Properties predicted by machine learning for known or invented materials (not calculations)

Pt11Pd10CoMg2Ca (Fmmm, orthorhombic) | ML-DFT-r2SCAN | Drude plasma energy (maximum over directions) 4.58 eV
GeAs2O4 (P21/c, monoclinic) | ML-r2SCAN+SOC | valence-band spin-splitting constant 0.0000 eV Å
RaV2ZnMo6S9O10 (P21/c) | ML-r2SCAN shifted to the HSE06 gap | birefringence at 589 nm 0.82
In2Li9N5 (P-1, triclinic) | ML-DFT-r2SCAN | estimated E_g^dir (with SOC) 1.57 eV
C17H12ClNO (P-1, triclinic) | ML-r2SCAN+SOC | valence-band spin splitting 0.00 meV
PdCrO4 (P1, triclinic) | ML-r2SCAN+U shifted to the HSE06 gap | estimated offset of the absorption onset above the band gap 0.118 eV
Au3Ni2Hf3 (P-62m, hexagonal) | ML-DFT-r2SCAN | elastic stiffness constant C11 258 GPa
RuMgBiO6 (P-31c, trigonal) | ML-DFT-r2SCAN | d ln μ/d ln V of the magnetic moment μ 0.12
InNbTaC (P-6m2, hexagonal) | ML-DFT-r2SCAN | worst-axis ρ_0λ 36.6 ×10⁻¹⁶ Ω m²
CaSe2O7 (P-1, triclinic) | ML-r2SCAN+U | B/G 2.02
Nb3VW4 (Pmmm) | ML-DFT-r2SCAN | resistivity scaling figure of merit ρλ for the best axis 6.17 ×10⁻¹⁶ Ω m²
Nb3Ta2Si (P63/mmc, hexagonal) | ML-DFT-r2SCAN | Im ε_inter at ħω = 0.5 eV 96